Crystal	Space group	Case	Theory	Remark	Result
monoclinic CsAgYBr5	C2/c, no. 15	-	ML-r2SCAN+rVV10	-	average electron effective mass 0.7 m0
BL InTeBr	-	-	ML-r2SCAN+rVV10	this method failed a lab check	reversible work of separation per unit interface area 0.20 J/m²
monoclinic CuNiCoFeO4	P21/c, no. 14	-	ML-r2SCAN+U	without LO-TO splitting	highest Γ-point phonon frequency 639 1/cm
Sb3Si4	P42/mnm	neutral Si vacancy, Si-rich	ML-r2SCAN	-	ΔEf 1.1 eV